# Neural-network predictions for materials that may not exist (not first-principles results)

crystal	space group	case	method	remark	result
SrAc2S4	Pnma, #62	point defect V_Sr^{×}, Sr-rich	ML-r²SCAN	-	E_form 7.24 eV
TeAsH4N	Fmmm, #69	(133) slab	ML-RPBE	-	DFT-RPBE adsorption energy E_ads of H 0.57 eV
amorphous SiO2/HfO2 with a dipole layer of Ag oxide	-	-	ML-r²SCAN	a learned potential made the glass; this method failed a lab check; the HfO2 is largely crystalline	ΔVt -0.945 V
Si0.53Y0.29La0.18O1.77 glass	-	-	an ML model of a learned potential	-	dens. 4.00 g/cm3
amorphous Si0.62K0.25Sr0.13O1.495	-	-	ML-r2SCAN with HSE06's shift	a learned potential made the glass; this method failed a lab check	predicted optical band gap (Tauc) 5.96 eV
InIr2O6	Cmmm, #65	(110) slab	ML-r²SCAN	-	work function Φ 6.03 eV
AgAuInGaTe4	I-4, #82	temperature: 300 K	ML-r2SCAN+rVV10	-	monoisotopic lattice thermal conductivity 0.42 W/(m K)
film of Cu2ZnSiS4 (010) [Pmn21] on CdSe (10-10) [P63mc]	-	-	ML-r2SCAN+rVV10 with HSE06 band edges	-	band offset VBM(Cu2ZnSiS4) − VBM(CdSe) 0.28 eV
Sc4TlS2	Cmcm, #63	-	ML-r²SCAN	-	electrical resistivity at 300 K 79 μΩ·cm
bilayer RhBr3	-	-	ML-r2SCAN+rVV10	this method failed a lab check	work of adhesion (Wad) 0.227 J m⁻²
Al3Sc (111) on a Na2O (110) (antifluorite type) substrate	-	-	ML-r2SCAN+rVV10 with HSE06 band edges	-	n-type Schottky barrier height 0.12 eV
junction between Cd0.8125Zn0.1875Se and Ga0.4375In0.5625As, pseudomorphic on InP(001)	-	-	ML-HSE06+SOC	this method failed a lab check	band offset CBM(In0.5625Ga0.4375As) − CBM(Zn0.1875Cd0.8125Se) -0.09 eV
In7AsP6	Cmc21, #36	-	ML-r2SCAN+rVV10	-	electron effective mass m* 0.078 m_e
Ba4OSe3	Pmm2, #25	point defect Ba_Se, optimal growth conditions for forming the defect	ML-r2SCAN with HSE06 band edges	further charges may be stable	defect formation energy at mid-gap 0.73 eV
Mg2Fe5	P63/mmc, #194	-	ML-r²SCAN	-	bare plasma frequency ωpl 3.81 eV
Ca8Se6SO	Pmc21, #26	-	ML-r2SCAN and r2SCAN+rVV10	-	high-frequency dielectric constant 4.89